A fitted model's guesses for possibly hypothetical materials

## MgV2O6 in C2/m, Co on V's site
ML-r2SCAN with HSE06 band edges results
remark: further charges may be stable
(0/1-) level relative to the valence band maximum: 2.3 eV

## CoZrO4H2 in P-3m1
ML-r2SCAN+U results
formation energy per atom: -2.1 eV/atom

## PtSi3As2 in P1, Sn at the As position, at the chemical potential limit most favorable to the defect
ML-r2SCAN with HSE06 band edges results
remark: further charges may be stable
defect formation energy with EF halfway between the VBM and CBM: 1.1 eV

## Y3NF6 in Pbcm
ML-HSE06 hybrid DFT results
electronic dielectric constant: 2.9

## LaPdAg in P-62m
ML-r2SCAN meta-GGA results
resistivity ρ at 300 K: 41 μΩ cm

## orthorhombic BiF3, O interstitial, at the chemical potential limit most favorable to the defect
ML-r2SCAN with HSE06 band edges results
remark: further charges may be stable
defect formation energy with EF halfway between the VBM and CBM: 2.4 eV

## LuPO4 in C2/c, missing O atom
ML-DD-RSH-CAM results
remark: further charges may be stable
(0/1-) level relative to the valence band maximum: 8.3 eV

## V (110) bonded to B-type pentoxide-structured Nb2O5 (100)
ML-r2SCAN+rVV10 with HSE06 band edges results
Schottky barrier Φn: 0.4 eV

## K2CaY2ZnTe6 in P21/c, (011) slab
ML-RPBE results
DFT-RPBE adsorption energy E_ads of C: 4.5 eV

## LiIn2Te3PSe3 in I-4m2
ML-r2SCAN+rVV10 results
formation energy per atom: -0.5 eV/atom

## Bi2PdHfO6 in C2, missing O atom
ML-HSE06 hybrid DFT results
remark: further charges may be stable
(1+/0) level relative to the valence band maximum: 1.6 eV

## monolayer MoSe2 on TiS2
ML-r2SCAN+rVV10 results
ideal work of separation (unrelaxed): 0.3 J m-2

## HfZnSn2 in P4/nmm
ML-r2SCAN meta-GGA results
formation energy per atom: -0.1 eV/atom

## NiPd3Pt2 in P4/mmm
ML-r2SCAN meta-GGA results
estimated energy band gap: 0.0 eV

## Ti4V8In3C8N in P63/mmc
ML-r2SCAN meta-GGA results
shear modulus G: 128 GPa

## amorphous Ca51Si49 oxynitride with 50% N
ML-r2SCAN+rVV10 results
remark: a learned potential made the glass
energy of formation from the elements: -2.2 eV/atom

## HfGa3/N-terminated diamond (100) contact
ML-r2SCAN with HSE06 band edges results
remark: this method failed a lab check
Schottky barrier Φn: 3.2 eV

## K2Sc6GeS11 in Cmc21, (061) slab
ML-r2SCAN+rVV10 results
surface energy σ: 0.6 J m-2

## CdSr7Sc12O24Se2 in R3m, (11-20) surface
ML-r2SCAN meta-GGA results
surface energy σ: 1.2 J m-2

## amorphous Zn0.83Sn0.13Hf0.04O1.17
ML-r2SCAN meta-GGA results
remark: a learned potential made the glass
static dielectric constant ε0: 14

## Bi in R-3m, dilute Al solute
ML-r2SCAN+rVV10 results
enthalpy of solution from the pure element: 0.8 eV

## Mn3Al18Ag2Au in P-421m
ML-r2SCAN meta-GGA results
B0: 98 GPa

## MgZrNiPt in F-43m, (110) surface
ML-RPBE results
DFT-RPBE adsorption energy E_ads of H: -0.6 eV

## CuPuSnS4 in Imma
ML-HSE06 hybrid DFT results
estimated energy band gap: 0.0 eV